ML estimates for known or invented materials (not simulated directly).

[ML-r²SCAN with HSE06 band edges] β-Ga₂O₃(100) covered by Co (remark: this method failed a lab check): n-type SBH = 0.52 eV
[ML-r²SCAN with HSE06 band edges] ZnO(0001) covered by Ta₅B₆ (remark: this method failed a lab check): n-type SBH = -0.55 eV
[ML-r²SCAN with HSE06 band edges] Si(111) covered by LaZn (remark: this method failed a lab check): n-type SBH = 0.31 eV
[ML-r²SCAN with HSE06 band edges] AlN(000-1) covered by YRh (remark: this method failed a lab check): n-type SBH = 2.66 eV
[ML-r²SCAN with HSE06 band edges] CdS(10-10) covered by NbMnGe (remark: this method failed a lab check): n-type SBH = 0.18 eV
[ML-r²SCAN with HSE06 band edges] CaSn3 on Si(110), with segregated Al (remark: this method failed a lab check): n-type SBH = 0.71 eV
[ML-r²SCAN with HSE06 band edges] ScIr on 6H-SiC(000-1) (remark: this method failed a lab check): n-type SBH = 1.53 eV
[ML-r²SCAN with HSE06 band edges] CdS(0001) covered by CoZn₁₃ (remark: this method failed a lab check): n-type SBH = 0.18 eV
[ML-r²SCAN with HSE06 band edges] AlGaN₂(0001) covered by SrSi (remark: this method failed a lab check): n-type SBH = 0.57 eV
[ML-r²SCAN with HSE06 band edges] HfSn on Ge(110) (remark: this method failed a lab check): n-type SBH = 0.49 eV
[ML-r²SCAN with HSE06 band edges] Si(110) covered by WRh₃, with As segregation (remark: this method failed a lab check): n-type SBH = 0.51 eV
[ML-r²SCAN with HSE06 band edges] 6H-SiC(0001) covered by CuSe₂ (remark: this method failed a lab check): n-type SBH = 0.54 eV
[ML-r²SCAN with HSE06 band edges] N-terminated diamond(001) covered by Hf₂Au (remark: this method failed a lab check): n-type SBH = 3.49 eV
[ML-r²SCAN with HSE06 band edges] Ge(110) covered by MnCoSi (remark: this method failed a lab check): n-type SBH = 0.46 eV
[ML-r²SCAN with HSE06 band edges] SiGe(110) covered by PdTe₂ (remark: this method failed a lab check): n-type SBH = 0.69 eV
[ML-r²SCAN with HSE06 band edges] ZnSe(001) covered by Ti₂Ga (remark: this method failed a lab check): n-type SBH = 1.05 eV